These notes report only estimates from a machine-learned model of what the named methods would give, not calculations or measurements. Some random noise has been added.

For the (Li_B + Nᵢ) complex in BN (No. 216), the binding energy (positive if they attract) (between neutral defects) expected from ML-HSE06 is 1.8 eV.
Result for the chromium interstitial at the interface of Rh (fcc) on Si(111) (remark: an idealized interface), ML-r2SCAN level, dopant segregation energy: -1.4 eV.
Our ML-HSE06 estimate of the binding energy (positive if they attract) (between neutral defects) for a gallium–copper defect pair (Ga_Si–Cu_Si) in zircon-type hafnium silicate is 0.3 eV.
Our ML-r2SCAN estimate of the work of separation after relaxation for the Cu(111)/NiSi(011) interface with 0.29 ML of chlorine (remark: not checked against measurements) is 0.1 J m⁻².
Q: What is the ML-HSE06 vacancy-dopant cluster binding energy (amount by which the neutral cluster lies below all its isolated neutral parts) for a vacancy whose nearest neighbours include two Se and one Te in Ge (germanium)? A: 6.8 eV.
Based on ML-r2SCAN, the work of separation (relaxed, with the impurity staying on whichever surface gives the lower energy) for the interface between Cd(0001) and LiTaO3(11-20) containing 3.7e14 atoms/cm² of nitrogen (remark: not checked against measurements) is estimated at 0.4 J m⁻².
The solute segregation energy (energy with the dopant at its preferred interface site less that with it in the semiconductor) obtained with ML-r2SCAN for the boron-on-Si substitution at the interface of Si(001) with an overlayer of Nb2O5 (remark: an idealized interface; a learned potential made the glass) is about -0.6 eV.
Within the ML-r2SCAN approximation, the segregation energy per atom (most stable interface position minus a position inside the semiconductor) for the TaV2/Si(110) heterointerface hosting beryllium occupying one Si site (remark: an idealized interface) takes the value about -1.79 eV.
For interstitial Ag next to interstitial Mo in cubic BAs (F-43m), we find the ML-HSE06 binding energy (positive if they attract) (between neutral defects) to be 1.2 eV.
With ML-r2SCAN, the interface segregation energy (referenced to the dopant inside the semiconductor, negative if the best interface site attracts it) for interstitial sulfur located at the SiGe(001)/Pt3Si boundary (remark: an idealized interface) is -2.8 eV.
In the case of an interface holding sulfur at a dose of 9.2e14 cm^-2 between Sb(0001) and β-gallia-structured Al2O3(100) (remark: this method failed a lab check: a work of adhesion's change between two substrates), the relaxed separation work (lower of the values for leaving the impurity on the film or on the substrate) from ML-r2SCAN+rVV10 is about 0.40 J m⁻².
In ML-HSE06, the pair binding energy for neutral pair from neutral constituents (positive = bound) associated with Cu incorporated on the Ge sublattice next to Li incorporated on the Si sublattice in zinc-blende Si0.5Ge0.5 (atomically ordered alloy) is 1.2 eV.
The ML-r2SCAN data give the bulk-to-interface segregation energy for interstitial hydrogen at an interface site in the Hf0.7Al0.3O1.59N0.18/SiGe(001) stack (remark: an idealized interface; a learned potential made the glass) as about -1.2 eV.
Applied to a film of Sn(100) on MoN(0001) with boron at a coverage of 0.33 ML at the interface (remark: not checked against measurements), ML-r2SCAN gives the interfacial work of separation (both surfaces relaxed, impurity retained by the one that binds it more strongly) as 1.2 J m⁻².
The entry for substitutional Na neighboring substitutional Y (Na_Ge–Y_Ge) in diamond-cubic Ge (Fd-3m, no. 227) records the ML-HSE06 pairing energy (neutral pair from neutral constituents, positive means attraction) as 3.00 eV.
For an overlayer of RuAl(110) on Hf-terminated SrHfO3(101) with boron at 0.45 monolayer coverage at the buried interface (remark: not checked against measurements), the relaxed interfacial work of separation expected from ML-r2SCAN is about 1.7 J m⁻².
